crystal & space group & case & method & remark & result \\
\hline
Bi2O3(010) with a Tl(0001) overlayer & - & - & ML-r2SCAN+rVV10 with HSE06 band edges & - & n-SBH 1.01 eV \\
CaWO4(112) with an Ir(001) overlayer & - & - & ML-r2SCAN+rVV10 with HSE06 band edges & - & n-SBH 1.94 eV \\
GeNb2Se6 & C2/m & - & ML-DFT-HSE06 & - & estimated VBM–CBM gap 0.00 eV \\
orthorhombic BaCaSnSb2 & Cmc21 & vacancy on the Ba sublattice, at the allowed chemical potentials that minimize its formation energy & ML-r2SCAN+rVV10 with HSE06 band edges & further charges may be stable & defect formation energy at mid-gap 1.11 eV \\
rhombohedral NbHSeS & R3m & - & ML-r2SCAN+rVV10 & - & ΔHf -0.93 eV/atom \\
monoclinic Zn2MoO4(PoO3) & P21 & - & ML-DFT-r2SCAN & - & high-frequency dielectric constant 3.99 \\
CaSeO4 & Pnma & interstitial H & ML-r2SCAN with HSE06 band edges & further charges may be stable & charge-state transition level (+/0) referenced to the VBM 3.54 eV \\
monoclinic ScAl3Mn8 & Cm & - & ML-DFT-r2SCAN & - & plasma frequency 1.53 eV \\